# Neural-network predictions for known or invented materials (not first-principles results)

Crystal  Symmetry  Case  Functional  Remark  Result
BaIrAuBi2  P21/m  -  ML-r²SCAN+rVV10  -  absorption cross section per particle volume (C<sub>abs</sub>/V) for a small sphere immersed in water, 400 to 700 nm 19 μm²/μm³
Mo3W3Se2S16  C2  -  ML-r²SCAN, of the electrons alone, at long wavelengths  -  Δn 0.76
In1 Ni4 Te16 Y7  No. 139  -  ML-r2SCAN meta-GGA  -  universal anisotropy 0.22
In<sub>0.5625</sub>Ga<sub>0.4375</sub>As<sub>0.8125</sub>P<sub>0.1875</sub>–In<sub>0.6875</sub>Ga<sub>0.3125</sub>As heterointerface grown on GaAs(001)  -  -  ML-HSE06 + spin-orbit coupling  -  predicted band gap E<sub>g</sub> of In<sub>0.6875</sub>Ga<sub>0.3125</sub>As 0.53 eV
Ti6Ni8Pt8Si7  Fm-3m  -  ML-r2SCAN meta-GGA  -  highest magnetic moment on any atom 0.34 μ_B
Au2 Mg5 Y1  No. 71  -  ML-r2SCAN meta-GGA  -  smallest principal plasma frequency 4.9 eV
Ag1 Ba2 Cu4 Ti3  No. 115  -  ML-r²SCAN+rVV10  -  absorption cross section per particle volume (C<sub>abs</sub>/V) for a small sphere immersed in water, 700 to 1350 nm 6.1 μm²/μm³
Ba1 Ce1 Mo1 N6 W1  No. 38  vacancy on the N sublattice  ML-DD-RSH-CAM  further charges may be stable  donor ionization energy (1+/0) 0.2 eV
Ag6 Cr1 Pd2  No. 12  -  ML-r2SCAN meta-GGA  -  Fermi velocity v<sub>F</sub> (rms) 6.7 ×10⁵ m/s
Ru2 Sc3 Zn1  No. 123  -  ML-r2SCAN meta-GGA  -  imaginary part of the interband dielectric function at 0.5 eV 42
Ga3 Mg4 Ti2  No. 12  -  ML-r2SCAN meta-GGA  -  cohesive energy per atom 3.0 eV atom⁻¹
Ag1 Bi1 P2 Se6  No. 146  -  ML-r2SCAN meta-GGA  -  isochoric specific heat capacity (298 K) 0.27 J g⁻¹ K⁻¹